Estimates, from a fitted model

# ML-estimated zero-frequency dielectric constant; ML-estimated Debye temperature [K]
Mg7B2C5: 14 655
GdF3C3O6: 5.6 343
BaLaAlO4: 19 408
CdBr: 13 138
RbSrBr3: 6.8 147
La2MgWO6: 20 419
Ti0.98Zr0.02O2: 58 739
K3OBr0.57I0.43 [No. 221]: 9 226
GaNiO3: 15 542
Li8TiAs4 [No. 227]: 13 369
Ba0.4Sr0.6Ti4P6O24: 15 540
InAs3O9 [Cc]: 7.5 360
SrW3O7: 19 389
Cs2GeP4H2O14: 6.2 342
Be0.3Mg0.7O: 10 928
Sr6La2Ti4O17: 77 467